Estimates, from a fitted model

Columns: ML-estimated Debye θ [K]; ML-estimated total thermal conductivity [W/(m K)]; ML-estimated mean atomic volume [Å³ per atom]; ML-estimated formation enthalpy per atom [eV/atom]
Zr0.99Sc0.01O1.985: 590 6.9 11.40 -3.8
Nb0.92Mo0.08B2: 840 74 8.99 -0.71
SbSi2Ir: 320 13.1 18.29 -0.36
Si3Ge2Ru (space group F-43m, #216): 480 6.4 16.01 -0.20
PtV2Mo: 390 11.7 14.44 -0.32
CdCo3Pt: 300 26.5 13.70 -0.08
MoO2.3F0.7: 330 5.3 13.82 -2.1
TaKZr: 170 19.3 31.3 0.10
VRhBi3: 120 3.34 23.9 -0.16
Li0.15Ag0.15TaS2 (space group P63/mmc): 250 1.72 18.90 -1.2
SrSbSn: 190 10.3 32.9 -0.75
Hf0.37Nb0.63: 180 16.1 19.56 -0.05
SrGe3Se4: 220 0.83 25.7 -0.73
Be13Ca (space group Fm-3c, #226): 1100 52 9.90 -0.08
Dy2GeP: 330 10.1 23.0 -1.4
Ba2Si2SnSO10: 380 1.59 14.59 -2.7
Ir4Si60: 530 21.1 17.32 -0.07
LaHoTi: 180 6.8 28.3 -0.04
YCaCoO4: 500 3.46 11.75 -2.8
Ti0.93Ta0.07: 330 13.3 17.63 -0.01
GdRu2GeC: 320 11.5 15.42 -0.54
CoSiRu: 440 7.5 11.90 -0.46
Gd2NiPd2: 210 15.0 19.47 -0.70
Nd0.96La0.04Os4P12: 490 6.4 15.47 -0.65
Ce2Pt7: 230 8.2 17.88 -0.9
Ni1.85Mn1.15Sn: 290 25.0 14.00 -0.31
Cs2CrI5H8O4: 140 0.86 22.0 -1.1
Ni0.85Sb2O3.8C0.2: 260 2.09 14.71 -1.4
NbPd2Si: 230 9.7 14.75 -0.60
LaTlBr4: 130 0.463 33.5 -1.8
In0.42Te0.58: 150 0.80 35.5 -0.47
Si0.9Ge0.1O2: 550 4.06 12.76 -3.0